# Output of a DFT surrogate for materials that may not exist

## cubic CoSi2(110) covered by anti-ThCr2Si2-type Gd2BiO2(103), fit 2
ML-r2SCAN+rVV10 results
remark: this method failed a lab check
W_sep: 1.63 J/m²

## full-Heusler Co2FeAl(100) covered by face-centered cubic Pt(111)
ML-r2SCAN+rVV10 results
remark: this method failed a lab check
W_sep: 5.17 J/m²

## rhombohedral BaSiF6(10-10) covered by α-Al(100)
ML-r2SCAN+rVV10 results
remark: this method failed a lab check
W_sep: 0.24 J/m²

## rhombohedral Al2O3(0001) covered by L12 ScRh3(111), fit 2
ML-r2SCAN+rVV10 results
remark: this method failed a lab check
W_sep: 1.99 J/m²